Properties predicted by machine learning for possibly hypothetical materials

ML-r2SCAN+U and HSE06 run on PbSrF4 (I4/mcm, no. 140) finished: sum of infrared (IR) band intensities = 1567 km/mol
ML-r2SCAN+U and HSE06 run on Co2VO7P (Cm, no. 8) finished: sum of infrared (IR) band intensities = 11091 km/mol
ML-DFT-r2SCAN run on Cs2Rb4Na3Al2InP6 (Ibam) finished: sum of infrared (IR) band intensities = 4918 km/mol
ML-r2SCAN+rVV10 and r2SCAN run on Sn3GeO4 (Pm, no. 6) finished: sum of infrared (IR) band intensities = 7415 km/mol
ML-r2SCAN+rVV10 and PBEsol+U run on CrInP2Se6 (P-1, no. 2) finished: sum of infrared (IR) band intensities = 2010 km/mol
ML-DFT-r2SCAN run on BeCdS2 (I-42d, no. 122) finished: sum of infrared (IR) band intensities = 1932 km/mol
ML-r2SCAN+U and HSE06 run on CrLi3F6 (C2/c, no. 15) finished: sum of infrared (IR) band intensities = 2988 km/mol
ML-r2SCAN+U and HSE06 run on CrCoLu2O6 (R-3, no. 148) finished: sum of infrared (IR) band intensities = 8128 km/mol